Surrogate-model predictions

polar orthorhombic HfO2, Sc_Hf-Li_i pair
functional: ML-estimated HSE06
remark: shallow levels aren't counted
transition level above valence band (0/-2): 5.71 eV

cubic BN, interstitial Be atom with the Sr-on-B substitution as its nearest neighbour
functional: ML-HSE06
remark: shallow levels aren't counted
thermodynamic charge transition level (+1/-1) from the valence band: 5.12 eV

alpha-Al2O3, 1NN complex of one P atom in place of a host O atom with the Ti-on-Al substitution
functional: ML-predicted HSE06
remark: shallow levels aren't counted
location of ε(+1/0) above the valence band edge: 2.72 eV

Si-I, Cu interstitial adjacent to an extra Na atom between lattice sites
functional: ML-predicted HSE06
remark: shallow levels aren't counted
transition level above valence band (+1/0): 0.95 eV

monoclinic ZrO2, fluorine atom at an interstitial site next to interstitial nitrogen
functional: ML-predicted HSE06
remark: shallow levels aren't counted
ε(+1/0) above the valence band maximum: 2.22 eV

α-quartz SiO2 (space group P3221), nearest-neighbor pair of Se substituting for O and substitutional S on the O sublattice
functional: estimated HSE06
remark: shallow levels aren't counted
E(+2/+1) − E_VBM: 1.58 eV

wurtzite AlN, interstitial Be next to the N vacancy
functional: ML-predicted HSE06
remark: shallow levels aren't counted
thermodynamic +3/+2 level above the valence band: 2.3 eV

4H-SiC, Al_Si-Sn_C pair
functional: surrogate HSE06
remark: shallow levels aren't counted
location of ε(+1/0) above the valence band edge: 0.9 eV